| Compound | Symmetry | Functional | Remark | Result |
|---|---|---|---|---|
| Sr2Zn3CuTe7 | Fd-3m | ML-r2SCAN+rVV10 | - | electron spin polarisation at ε<sub>F</sub> 3 % |
| orthorhombic La<sub>2</sub>SiNiB<sub>4</sub>O<sub>12</sub> | Cmcm, No. 63 | ML-r²SCAN | - | phonon contribution to the Helmholtz free energy (T = 1000 K) -109 meV atom⁻¹ |
| tetragonal SnAu<sub>2</sub>AlSr | P-4m2, No. 115 | ML-r²SCAN | - | lowest principal unscreened plasma frequency 4.10 eV |
| W5Si3-structured W<sub>5</sub>Si<sub>3</sub> (101) covered by Re (0001) | - | ML-r2SCAN+rVV10 | this method failed a lab check | Young's contact angle 61 deg |